Predictions of a model fitted to DFT for known or invented materials (not simulated directly).

| crystal | space group | functional | mean in-plane tensile surface stress [N/m] |
|---|---|---|---|
| Ca₂Au₂Zn(001) slab | C2/c, no. 15 | ML-r2SCAN | 0.65 |